Estimates for ideal, clean interfaces

Crystal	Theory	Remark	Result
cubic YPd3 (111) grown on orthorhombic W2C (010)	ML-predicted r²SCAN+rVV10	-	ideal work of separation (W_sep) 3.9 J/m²
Pnma TiSi(110) on F-43m CdS(110)	ML-predicted r²SCAN+rVV10	this method failed a lab check: work of separation	ideal work of separation (W_sep) 1.21 J/m²
P4/mmm CoPt(001) on P4/mmm MnAl(001)	ML-predicted r²SCAN+rVV10	-	ideal work of separation (W_sep) 4.96 J/m²
Pm-3m AuZn(111) on R-3 CaPdF6(01-12)	ML-predicted r²SCAN+rVV10	this method failed a lab check: work of separation	ideal work of separation (W_sep) 2.77 J/m²
Fd-3m YIr2(100) on Pnma Ru2Si(010)	ML-predicted r²SCAN+rVV10	-	ideal work of separation (W_sep) 3.9 J/m²
tetragonal Sn (100) grown on CaCu5-type YCo5 (10-10)	ML-predicted r²SCAN+rVV10	-	ideal work of separation (W_sep) 3.42 J/m²
orthorhombic Y3TaO7 (110) grown on cubic Li2Se (111)	ML-predicted r²SCAN+rVV10	-	ideal work of separation (W_sep) 0.98 J/m²
fcc Cu (111) grown on bcc Cr (100)	ML-predicted r²SCAN+rVV10	-	ideal work of separation (W_sep) 2.95 J/m²
cubic CuI (111)B grown on trigonal CaZn2As2 (0001)	ML-predicted r²SCAN+rVV10	-	ideal work of separation (W_sep) 0.53 J/m²
AgMg(110) on Ni2Si(101) (Co2Si structure)	ML-predicted r²SCAN+rVV10	this method has passed no lab check, and failed one on pairs that react	separation work 2.58 J/m²
perovskite YCrO3 (001) grown on cubic Si (110)	ML-predicted r²SCAN+rVV10	-	ideal work of separation (W_sep) 2.17 J/m²
sulvanite-type Cu3VSe4 (100) grown on tetragonal AgLaOS (001)	ML-predicted r²SCAN+rVV10	-	ideal work of separation (W_sep) 1.27 J/m²